Estimated by a model fitted to DFT

wurtzite AlN (P63mc), Cl on N's site next to interstitial H; ML-predicted DFT-HSE06; binding energy (neutral pair from neutral constituents, energy released on pairing) 3.51 eV
4H-silicon carbide, phosphorus–hafnium complex (PC–HfC); ML-predicted DFT-HSE06; binding energy (E_F at the CBM, energy released on pairing) 0.01 eV
monoclinic gallium(III) oxide, iron–fluorine complex (Fe_{i}–F_{i}); ML-predicted DFT-HSE06; binding energy (F_{i}′ + Fe_{i}^{••} -> (F_{i}–Fe_{i})^{•}, energy released on pairing) 1.25 eV
wurtzite GaN (P63mc), Y on Ga's site next to interstitial C; ML-estimated DFT-HSE06; binding energy (Y_{Ga}^{×} + C_{i}^{×} -> (Y_{Ga}–C_{i})^{×}, energy released on pairing) 0.39 eV
wurtzite zinc(II) oxide, magnesium–arsenic complex (MgZn–AsO); estimated DFT-HSE06; binding energy (As_{O}^{•••} + Mg_{Zn}^{×} + h⁺ -> (As_{O}–Mg_{Zn})^{••••}, energy released on pairing) 0.23 eV
monoclinic hafnia (P21/c, monoclinic), lithium–boron complex (Li_{i}–B_{Hf}); ML-predicted DFT-HSE06; binding energy (Fermi level at the host's own trapped hole's level, energy released on pairing) 0.87 eV
zinc-blende SiGe (F-43m), Be on Si's site next to C on Si's site, an ordered alloy; estimated DFT-HSE06; binding energy (neutral pair from neutral constituents, energy released on pairing) -0.03 eV
corundum (aluminum oxide), nitrogen–copper complex (N_{i}–Cu_{i}); ML-predicted DFT-HSE06; binding energy (Cu_{i}^{••} + N_{i}^{••} -> (Cu_{i}–N_{i})^{••••}, energy released on pairing) -1.02 eV